1. tantalum nickel boride TaNi2B4 (No. 71): ML-r2SCAN modulus of rigidity 160 GPa
2. Ba3Ti4Bi2Pb6O20 (P3m1), (10-12) surface: an ML model of the study of adsorption in HSE06+D4 (starting from r²SCAN's structures) ΔE_ads(CO) at the HSE06-D4 level -0.67 eV
3. amorphous Fe87Al8Sr5: ML-r2SCAN (remark: a learned potential made the glass) mass density (ρ) 6.75 g/cm³
4. Bi5Sb2O12 (No. 12): ML-r2SCAN bulk modulus B 102 GPa
5. La2Hf2O7 (P-1): ML-DD-r²SCANH with spin-orbit coupling predicted VBM–CBM gap 6.64 eV
6. film of Nb3Se4(10-10) [P63/m] on Sr2Ta2O7(010) [Cmcm]: ML-r²SCAN+rVV10 (remark: this method failed a lab check) interfacial work of separation 1.08 J/m2
7. film of PbI2(0001) [P63mc] [4H polytype] on GaN(10-10) [P63mc], fit 3: ML-r²SCAN+rVV10 (remark: this method failed a lab check) interfacial work of separation 0.34 J/m2
8. film of LaTe(100) [Fm-3m] on InGaP2(001) [P-4m2] [zincblende (100)]: ML-r²SCAN+rVV10 (remark: this method failed a lab check) interfacial work of separation 1.26 J/m2
9. intermetallic MgZr4Au5 (No. 123): ML-r2SCAN Drude plasma frequency 5.17 eV
10. intermetallic Ti9Be3NiPt12(10-1) surface (No. 10): ML-RPBE CH3 adsorption energy using the revised PBE functional of Hammer, Hansen and Nørskov 0.25 eV
11. zirconium cobalt rhodium boride ZrCoRh2B (No. 123), vacancy-mediated rhodium self-diffusion, path: the easiest: ML-r²SCAN on a learned potential's paths migration barrier 2.57 eV
12. rubidium ruthenium oxide Rb4RuO4 (No. 2), at 300 K: ML-r2SCAN lattice thermal conductivity κl in the absence of isotopic disorder 0.92 W/(m K)
13. ML MoSe2 supported on Ag(100): ML-r²SCAN+rVV10 energy per unit area to separate the interface into unrelaxed slabs 0.75 J/m2
14. Y2Sn3AsAu3S9 (No. 146): ML-r2SCAN predicted VBM–CBM gap 1.35 eV
15. a-Sb27Se21S52: ML-r²SCAN+D3 (remark: a learned potential made the glass) per-atom formation energy -0.07 eV atom⁻¹
16. ML WSi2N4 supported on RuO2(110): ML-r²SCAN+rVV10 energy per unit area to separate the interface into unrelaxed slabs 0.41 J/m2